Rough figures, taken from calculations and perturbed at random

approximate r2SCAN gives Au atom at an interstitial site in charge state +1 in 4H-SiC an energy barrier for diffusion (excluding formation) (within the (0 0 1) plane) of 0.85 eV.